Neural-network predictions for materials that may not exist (not first-principles results).

Calculations on the (010) surface plane of LiClO4 (lithium perchlorate) (space group Cc, No. 9) (from the bulk band edges) with ML-DFT-r2SCAN yield an ionization potential of 8.78 eV. Calculations on Cr3TeSe2 (space group R-3m, No. 166) with ML-r²SCAN+rVV10 yield a bulk modulus of 74 GPa. With ML-r²SCAN with HSE06's shift, we obtain for amorphous Al57Hf32Nb11 oxide (remark: a learned potential made the glass; this method failed a lab check) an estimated Tauc gap of 4.48 eV. Calculations on amorphous Co0.79Hf0.05P0.16 with ML-DFT-r2SCAN (remark: a learned potential made the glass; the modulus is about 15% above a fully relaxed glass's) yield a Young's modulus of 161 GPa. With ML-DFT-r2SCAN, we obtain for Ba4TeSe2O (space group I-42m) (at 300 K) an isotopically pure lattice thermal conductivity of 1.47 W/(m K). With ML-r²SCAN+rVV10, we obtain for CdC4N2H4Se2 (2L) (remark: this method failed a lab check) a work of separation of 0.266 J/m². Calculations on Ni2CuSi2 (space group Pmc2_1, No. 26) with ML-DFT-r2SCAN yield a formation energy of -0.35 eV per atom. Calculations on NaFe(CS3)(SeS3) (space group R3, No. 146) with ML-r²SCAN+U yield a shear modulus of 10.0 GPa. Calculations on amorphous Al0.52Si0.3Y0.18O1.65 with ML-DFT-r2SCAN (remark: a learned potential made the glass) yield a formation energy of -3.19 eV/atom. Calculations on the (10-14) surface of AlZn2In2GaRu3 (space group R-3m) with ML-DFT-r2SCAN yield a work function of 4.35 eV. Calculations on Ir4Si5(100)/ScAlN2(100) [wurtzite (11-20)] with ML-r²SCAN+rVV10 with HSE06 band edges (remark: this method failed a lab check) yield an electron barrier of 1.75 eV. Calculations on K3PtHS2O6Cl2 (space group Cmc2_1, No. 36) with ML-r²SCAN+D4 yield a static dielectric constant of 5.88. Calculations on a (01-12)-oriented TaNi6Ge4 surface (space group R-3m, No. 166) with ML-DFT-r2SCAN yield a work function of 4.76 eV. Calculations on a (11-20)-oriented Sr5V5O14 surface (space group P-3m1, No. 164) with ML-DFT-r2SCAN yield an adsorption energy of O by r2SCAN of -1.92 eV. Calculations on amorphous Y0.81Mg0.19O1.405 with ML-DFT-HSE06 (remark: a learned potential made the glass) yield an estimated gap with tail states of 4.71 eV. Calculations on Y2Fe5Al5 (space group P4/mmm, No. 123) with ML-DFT-r2SCAN yield a resistivity at 300 K of 48 μΩ cm. Calculations on the Sb2S3(100)/YTaO4(001) [P2_1/c] heterojunction with ML-r²SCAN+rVV10 with HSE06 band edges yield a valence offset (film less substrate) of 2.08 eV. Calculations on amorphous In37Ge8Se51S4 with ML-r²SCAN with HSE06's shift (remark: a learned potential made the glass; this method failed a lab check) yield an estimated Tauc gap of 1.09 eV. With ML-r²SCAN+U, we obtain for a (010)-oriented Mn3Pd2F25 surface (space group Pnma, No. 62) (from the bulk band edges) an ionization potential of 9.71 eV. Calculations on CdCON2H4Cl2 (space group Cc) with ML-DFT-HSE06 yield an estimated band gap of 5.25 eV. Calculations on the SrTe(100)/trigonal SiO2(10-10) heterojunction, coincidence cell 2 with ML-r²SCAN+rVV10 with HSE06 band edges yield a valence offset (film less substrate) of 3.71 eV. With ML-HSE06 + spin-orbit coupling, we obtain for In0.0625Ga0.9375P/GaAs0.625Sb0.375 on AlAs0.375P0.625(001) (remark: this method failed a lab check) a hole barrier from the first layer into the second of -1.09 eV. With ML-DFT-r2SCAN, we obtain for LaNi3CuHf (space group P2/m) an estimated band gap of 0.00 eV. With ML-r²SCAN, quasi-harmonic to first order, we obtain for MnIn21Pd4Au50 (space group Pmma, No. 51) a mean linear thermal expansion at 300 K by r2SCAN of 16.8 10⁻⁶/K. With ML-DFT-r2SCAN, we obtain for a neutral N vacancy in Ca4SnN4 (space group P21/c) (N-rich) a formation energy of 1.44 eV. With ML-DFT-r2SCAN, we obtain for Bi2CuTaO6 (space group P2_1/c, No. 14) a mean electron effective mass of 0.69 electron masses. With an ML model of the study of adsorption in HSE06+D4 (starting from r²SCAN's structures), we obtain for a (0001)-oriented ZrHf2Ir9 surface (space group R-3m, No. 166) an adsorption energy of H by HSE06+D4 of -0.96 eV. Calculations on CsYS2 (space group R-3m, No. 166) with ML-r²SCAN+rVV10 yield a formation energy of -2.18 eV per atom. With ML-DFT-r2SCAN, we obtain for the Al(Tl) alloy at 700 K a free energy of segregation to grain boundaries of -0.75 eV. Calculations on amorphous Ta0.59Ni0.25B0.16 with ML-DFT-r2SCAN (remark: a learned potential made the glass) yield a formation energy of -0.12 eV/atom. With ML-r²SCAN+rVV10 with HSE06 band edges, we obtain for Bi4Se3(0001)/Ag2ZnSiO4(010) (remark: this method failed a lab check) an electron barrier of 0.59 eV. Calculations on MnIn(BF4)2 (space group P-3m1, No. 164) with ML-r²SCAN+U yield a mean electron effective mass of 1.63 electron masses.